Within ML-HSE, NaY(LuF4)4 (C222_1) is found to have a high-frequency relative permittivity of 2.26.
Within ML-HSE, CsNa2BO3 (Pmmn) is found to have a high-frequency relative permittivity of 2.57.
Within ML-r2SCAN and HSE06, La4MnOSe6 (P6_3mc) is found to have a high-frequency relative permittivity of 7.13.
Ag3AuS2 (R-3m) was studied in ML-r²SCAN, where its ε∞ (r2SCAN) equals 6.32.